Formula & Space group & Case & Method & 50% quantile of the κL-weighted phonon frequency distribution [1/cm] \\
\hline
SrVO2(AsO4) & P-4m2, tetragonal & at 300 K & ML-r2SCAN & 57.7 \\
Ca2PtZrS6 & P2_1/c, monoclinic & at 300 K & ML-r2SCAN & 50.4 \\
MgSnSO6 & P-31c, trigonal & at 300 K & ML-r2SCAN & 84.8 \\
ScGaN2 & Pmc21 & at 300 K & ML-r2SCAN & 96 \\
aragonite-type LaBO3 & - & at 300 K & ML-r2SCAN & 67.2 \\
CoIn2SnO6 & R3, rhombohedral & at 300 K & ML-r²SCAN+U & 59.5 \\
Sr6AlN5 & P6_3/mcm, hexagonal & at 300 K & ML-r2SCAN & 50.3 \\
NiGaBO4 & Imma, orthorhombic & at 300 K & ML-r²SCAN+U & 87.9 \\
AlOF & Pmmn, orthorhombic & at 300 K & ML-r²SCAN+rVV10 & 131 \\
AgZn2GaS4 & I-42m & at 300 K & ML-r²SCAN+rVV10 & 34.2 \\
Mo7SO24 & R3, rhombohedral & at 300 K & ML-r2SCAN & 56.7 \\
Ag6CrSiO8 & I41/amd & at 300 K & ML-r2SCAN & 35.3 \\